Machine-learning estimates for known or invented materials:

LaCo2PaO6 (R-3), (3-1-21) surface, from the bulk band edges by ML-hybrid DFT (HSE06) → E_vac − E_VBM 5.80 eV